Machine-learning estimates, not calculations

1. monoclinic HfO2, interstitially diffusing Ru with charge +3: surrogate r2SCAN rate-limiting migration barrier 3.43 eV